These calculated values have been blurred a little, so none is exact

polar orthorhombic HfO2, first-neighbour pair formed by substitutional C on the O site and Ta on the Hf sublattice by approximate HSE06 (remark: some electrons of C_O–Ta_Hf(-5) may be the host's own; C_O–Ta_Hf(-5) may not be converged) → thermodynamic charge transition level (-3/-5) from the valence band 5.61 eV